compound & space group & case & method & remark & result \\
\hline
U$_3$Te$_2$S & P$\bar{3}$m1, #164 & - & ML-r²SCAN+rVV10 & - & predicted bandgap energy 0.00 eV \\
AgAuSiSe$_3$ & P2$_1$/c, #14 & - & ML-r²SCAN+rVV10 & - & predicted bandgap energy 1.69 eV \\
amorphous Hf73La14Si6Ta7 oxide & - & - & ML-r²SCAN+rVV10 & a learned potential made the glass & mass density (ρ) 8.48 g/cm^3 \\
AlGaN$_2$ (10$\bar{1}$0) covered by Hf$_3$Si$_2$ & - & - & ML-r²SCAN & - & interfacial energy σ 0.55 J m⁻² \\
Na$_2$CuN & P$\bar{3}$m1, #164 & $\mathrm{C_{N}}$ & ML-DD-RSH-CAM & further charges may be stable & charge-state transition level (0/+1) referenced to the VBM 0.78 eV \\
Cs$_3$ZnBr$_5$ & I4/mcm, #140 & - & ML-HSE06 & - & high-frequency dielectric constant 2.83 \\
Rb9La2YSb6O18 & P2/c & - & ML-r²SCAN & - & electron band mass 1.32 m0 \\
amorphous Pb$_{50}$Ge$_{36}$Se$_{14}$ (at.%) & - & - & ML-r²SCAN+rVV10 & a learned potential made the glass & mass density (ρ) 7.35 g/cm^3 \\
mercury in gold at 700 K & - & - & ML-r²SCAN & - & grain-boundary segregation free energy ΔG$_{seg}$ -0.26 eV \\
SrCu$_2$SiSe$_4$ & I222, #23 & (010) facet & ML-r²SCAN & - & γ$_{surf}$ 0.22 J m⁻² \\
YInO$_2$ & P2$_1$/c, #14 & $\mathrm{Y_{i}}$ & ML-r²SCAN with HSE06 band edges & further charges may be stable & charge-state transition level (-1/0) referenced to the VBM 0.94 eV \\
Gd4AlIn2FeO12 & P-1 & - & ML-r²SCAN & - & shear modulus 78 GPa \\
KAu3Ag3 & Pmmn & (001) surface & ML-BEEF-vdW, on RPBE's structures & - & H adsorption energy (BEEF-vdW) 0.04 eV \\
amorphous GeO2 on InGaP2 & - & - & ML-r²SCAN with hybrid band edges & a learned potential made the glass; this method failed a lab check & CBM of GeO$_2$ relative to InGaP$_2$ 0.99 eV \\
HgBeS$_2$ & I$\bar{4}$2d, #122 & Be–Hg antisite pair, charge: 0 & ML-r²SCAN+rVV10 & - & site-exchange energy for two neighboring atoms 0.81 eV \\
WC2O5 & C2/c & - & ML-HSE06 & - & high-frequency dielectric constant 3.51 \\
NaLaPd$_2$Si & C2, #5 & neutral $\mathrm{V_{La}}$, La-rich & ML-r²SCAN & - & ΔE$_f$ 3.26 eV \\
ZnP$_2$ & P2$_1$/c, #14 & $\mathrm{O_{P}}$ & ML-DD-RSH-CAM & further charges may be stable & charge-state transition level (0/+1) referenced to the VBM 0.41 eV \\
TlY(SeO$_4$)$_2$ & P$\bar{1}$, #2 & $\mathrm{V_{Tl}}$ & ML-HSE06 & further charges may be stable & charge-state transition level (-1/0) referenced to the VBM 1.03 eV \\
Sc2C2N & R-3m & - & ML-PBEsol & - & ρ(300 K) 18.0 micro-ohm cm \\
Zr & P6$_3$/mmc, #194 & isolated Ag solute atom & ML-r²SCAN & - & impurity solution energy relative to its pure element 0.29 eV \\
Nb(110) on BeO(10−10) (wurtzite structure) & - & - & ML-r²SCAN+rVV10 with HSE06 band edges & - & Schottky barrier height for electrons 4.82 eV \\
CuPdO$_3$ & P2$_1$/m, #11 & (001) facet & ML-r²SCAN+U+rVV10 & - & γ$_{surf}$ 1.02 J m⁻² \\
ordered YIn$_{0.8}$Ga$_{0.2}$ & P4/mmm, #123 & - & ML-r²SCAN & - & formation energy per atom -0.61 eV per atom \\
LiTa3O8 & P21/c & (100) surface, from the bulk band edges & ML-HSE06 & - & ionization potential (IP) 9.74 eV \\
BaSbTe$_2$ & I4$_1$md, #109 & - & ML-r²SCAN+rVV10 & - & B$_0$ 33.6 GPa \\
Sr$_2$Mg$_2$Pd & C2/c, #15 & - & ML-r²SCAN & - & B$_0$ 29.8 GPa \\
AlAs–In$_{0.25}$Al$_{0.75}$As$_{0.8125}$P$_{0.1875}$ heterointerface, strained to GaAs (110) & - & - & ML-HSE06 + SOC & this method failed a lab check & VBM of AlAs relative to In$_{0.25}$Al$_{0.75}$As$_{0.8125}$P$_{0.1875}$ -0.16 eV \\
Mo (110)/SnS monolayer & - & - & ML-r²SCAN+rVV10 with HSE06 band edges & this method failed a lab check & Schottky barrier height for electrons 0.88 eV \\
Bi$_2$TeS$_2$ & P3m1, #156 & - & ML-r²SCAN & - & predicted bandgap energy 1.11 eV \\
InAg$_2$Ge$_4$Sb$_7$O$_{22}$ & R3m, #160 & - & ML-r²SCAN+rVV10 & - & shear modulus 42.2 GPa \\
amorphous As$_{21}$Sb$_{10}$Te$_{43}$Se$_{26}$ (at.%) & - & - & ML-r²SCAN+D3 & a learned potential made the glass & energy of formation per atom 0.03 eV per atom \\